A fitted model's guesses for real and hypothetical materials (not first-principles results).

With ML-r2SCAN, we obtain for MnN3Sr2 (Immm, no. 71) a hole mass of 1.5 m_e.
Calculations on Cl6In2SnSr (R3, no. 146) with ML-r2SCAN+rVV10 yield a hole mass of 2.7 m_e.
Calculations on La5O8Tl (I-4, no. 82) with ML-r2SCAN yield a hole mass of 1.9 m_e.
With ML-r2SCAN, we obtain for Cu2BeO4 (Pbcm) a hole mass of 2.9 m_e.
With ML-r2SCAN+U, we obtain for Ag3AuF6 (Immm) a hole mass of 4 m_e.
With ML-r2SCAN, we obtain for HfRh2Sb2Zr (Pm, no. 6) a hole mass of 0.6 m_e.
Calculations on Mn2Se4Si olivine with ML-r2SCAN yield a hole mass of 0.9 m_e.
With ML-r2SCAN, we obtain for Ge27K20Pb18 (P21/m, no. 11) a hole mass of 0.8 m_e.
With ML-r2SCAN+rVV10, we obtain for C15H14O6 (P21, no. 4) a hole mass of 11 m_e.
Calculations on CoF6H9Se3V (P21/c, no. 14) with ML-r2SCAN+U+rVV10 yield a hole mass of 13 m_e.
With ML-r2SCAN, we obtain for Be2SiON2 (P63mc) a hole mass of 1.4 m_e.
With ML-r2SCAN, we obtain for CaIrO6Ti (P-31c, no. 163) a hole mass of 5 m_e.
Calculations on Ba3As14 (R-3m) with ML-r2SCAN yield a hole mass of 1.2 m_e.
Calculations on Ge3O8Pt (R-3m, no. 166) with ML-r2SCAN+rVV10 yield a hole mass of 2.9 m_e.
Calculations on GaLa3Na4O8 (R-3m, no. 166) with ML-r2SCAN+U yield a hole mass of 3.0 m_e.
With ML-r2SCAN+rVV10, we obtain for C10H10BaO8S2 (C2/c) a hole mass of 7 m_e.